All results below come from a machine-learned surrogate that estimates what the named method would give; none is a calculation or measurement. Some random noise has been added.

Q: What is the ML-DFT (r2SCAN) segregation energy (best interface site versus semiconductor bulk, negative values favour pile-up) for the arsenic-on-Ge substitution at the buried interface of PdIn-covered Ge(001) (remark: an idealized interface)? A: about -0.7 eV.
For the Ir/Si(111) interface with substitutional sulfur (remark: an idealized interface), we find the ML-DFT (r2SCAN) best-site segregation energy to be -2.0 eV.
In the ML-DFT (r2SCAN) description of the Sb_Si substitutional defect at the interface of VRh on Si(001) (remark: an idealized interface), the segregation energy (dopant energy at the best interface site minus that inside the semiconductor) is about -1.0 eV.
ML-DFT (r2SCAN) | substitutional magnesium at the junction of Mo (bcc) and Si(110) (remark: an idealized interface) | bulk-to-interface segregation energy | -2.65 eV
For a single nickel interstitial at the junction of a-Ca$_{0.8}$Ge$_{0.2}$O$_{1.2}$ and SiGe(001) (remark: an idealized interface; a learned potential made the glass), we find the ML-DFT (r2SCAN) dopant segregation energy (positive if the dopant prefers the semiconductor interior to every interface site) to be 0.1 eV.
The segregation energy (final minus initial energy as the dopant leaves the semiconductor interior for the best interface site) for substitutional sulfur on the Si site at the boundary between Si(001) and a film of Ta$_{2}$C (remark: an idealized interface), according to ML-DFT (r2SCAN), is -3.38 eV.
The best-site segregation energy that ML-DFT (r2SCAN) assigns to an interface between a-AlO$_{1.29}$N$_{0.14}$ and Si(001) containing one sulfur atom in place of a host Si atom (remark: an idealized interface; a learned potential made the glass) is -0.12 eV.
With exchange and correlation described by ML-DFT (r2SCAN), the segregation energy (dopant energy at the best interface site minus that inside the semiconductor) for an interstitial lithium atom at the Si(110) face beneath a layer of ZrVSi (remark: an idealized interface) is -0.3 eV.
